Q: What does ML-r2SCAN+rVV10 give for AlGaIn₂Se₆ [C2/c, no. 15]?
A: The electron effective mass is 0.268 m0.

Task: estimate the ML-DFT-r2SCAN result for fluorine in tantalum at 650 K.
Answer: grain-boundary segregation free energy ΔG_seg -1.42 eV

Task: estimate the ML-r2SCAN+rVV10 with HSE06 band edges result for Re(0001) on top of rutile-structured SiO₂(110).
Answer: n-type barrier height 3.70 eV

Q: What does ML-DFT-r2SCAN give for crystalline IrPd/a-Al₂O₃, with 7 O/nm² at the interface (remark: a learned potential made the glass)?
A: The ideal work of separation with unrelaxed surfaces is 1.44 J/m^2.

Q: What does ML-DFT-r2SCAN give for Zr3Nb6ZnAgMo5 [Immm]?
A: The bulk resistivity at room temperature is 40.5 μΩ cm.

Task: estimate the ML-r2SCAN+rVV10 with HSE06 band edges result for the cubic BaO(100)/monoclinic Nb₂O₅(111) heterointerface.
Answer: valence band offset of BaO with respect to Nb₂O₅ 2.22 eV

Task: estimate the ML-r2SCAN+rVV10 result for hexagonal TaB₂(0001)/InSe(0001) [P6̄m2] (remark: this method failed a lab check).
Answer: ideal work of separation 1.87 J/m^2

Task: estimate the ML-r2SCAN+rVV10 with HSE06 band edges result for hexagonal YGa₂(0001) on a B1 MgO(100) substrate, lattice match 2 (remark: this method failed a lab check).
Answer: n-type barrier height 2.02 eV

Q: What does ML-r2SCAN, quasi-harmonic to first order give for Au₂AgRhBa₆ [R3, no. 146]?
A: The r²SCAN orientation-averaged coefficient of linear thermal expansion at 300 K is 15.5 ppm/K.

Task: estimate the ML-DFT-r2SCAN result for the (0001) surface of W₈Sc₃N₁₆ [P3̄m1, no. 164].
Answer: E_surf 0.80 J/m^2

Task: estimate the ML-r2SCAN, quasi-harmonic to first order result for RuSrO₄ [I4₁/a, no. 88].
Answer: r²SCAN orientation-averaged coefficient of linear thermal expansion at 300 K 9.0 ppm/K

Task: estimate the ML-DFT-r2SCAN result for ScSe on InGaAs₂(001).
Answer: interface energy -0.01 J/m^2

Q: What does ML-DFT-r2SCAN give for RaAg₂I₄ [I422, no. 97]?
A: The shear modulus G is 6.4 GPa.

Task: estimate the ML-DFT-r2SCAN result for amorphous SiAlOxNy (Si:Al = 55:45, O:N = 70:30) (remark: a learned potential made the glass).
Answer: low-frequency dielectric constant 7.22

Task: estimate the ML-r2SCAN with HSE06 band edges result for ZrIr₂ on Ge(111) (remark: this method failed a lab check).
Answer: n-type barrier height 0.50 eV

Q: What does ML-DFT-r2SCAN give for Cu2Bi3PO9 [Pbcn] (at 300 K)?
A: The lattice thermal conductivity κl in the absence of isotopic disorder is 1.36 W/(m·K).

Q: What does ML-DFT-r2SCAN give for Ni26Pt6Ge30BSi [Pm]?
A: The enthalpy of formation is -0.29 eV/atom.

Task: estimate the ML-DFT-HSE06 result for lithium orthoantimonate [P4₂/nnm, no. 134].
Answer: estimated VBM–CBM gap 4.61 eV

Task: estimate the ML-DFT-HSE06 result for the (11-20) surface of CdIn4As4Te [R3m] (from the bulk band edges).
Answer: IP 5.19 eV

Q: What does ML-DFT-r2SCAN give for Ga₂Pt₄CoMn₂Zr [P4/mmm, no. 123]?
A: The bulk modulus B0 is 175 GPa.

Task: estimate the ML-r2SCAN+rVV10 result for NH₄CsI₂ [I4₁/amd, no. 141].
Answer: enthalpy of formation -0.82 eV/atom

Task: estimate the ML-DFT-r2SCAN result for Li2Hf5TiZn4 [R3m].
Answer: estimated VBM–CBM gap 0.00 eV

Q: What does ML-r2SCAN+rVV10 give for monoclinic BiSe₂(100)/cubic CuI(100) (remark: this method failed a lab check)?
A: The ideal work of separation is 0.55 J/m^2.

Q: What does ML-DFT-r2SCAN give for the (1 1 0) surface of Pd₅GeAl [P4/mmm, no. 123]?
A: The E_surf is 1.57 J/m^2.